Estimated by a model fitted to DFT

HfSi(001) [Pnma] on Ta(110) [Im-3m]
functional: ML-predicted r2SCAN+rVV10
work of separation: 3.78 J/m²

F-43m ZnSe(111)A on R-3m RbDyO2(10-14)
functional: ML-predicted r2SCAN+rVV10
work of separation: 0.65 J/m²

TiIr3(110) [Pm-3m] on Nb3B2(110) [P4/mbm]
functional: ML-predicted r2SCAN+rVV10
work of separation: 5.36 J/m²

TaRu(101) [P4/mmm] on Rh2P(110) [Fm-3m]
functional: ML-predicted r2SCAN+rVV10
work of separation: 4.32 J/m²

NiSb2(010) [Pnnm] on ScPtSb(110) [F-43m]
functional: ML-predicted r2SCAN+rVV10
remark: this method failed a lab check: work of separation
work of separation: 1.42 J/m²

Fm-3m Th(110) on Pnma YAlO3(110)
functional: ML-predicted r2SCAN+rVV10
remark: this method failed a lab check: work of separation
work of separation: 1.7 J/m²

PtSn2(111) [Fm-3m] on Ag(100) [Fm-3m]
functional: ML-predicted r2SCAN+rVV10
work of separation: 1.48 J/m²

Fm-3m LaSb(100) on Cmcm CaPtO3(001)
functional: ML-predicted r2SCAN+rVV10
remark: this method failed a lab check: work of separation
work of separation: 1.87 J/m²